Machine-learning estimates, not calculations

Q: What does ML-r2SCAN+rVV10 give for a film of Ti3SiC2(0001) on K3AuO(110) (remark: this method failed a lab check: work of separation)?
A: The work of separation per unit area is 0.7 J/m^2.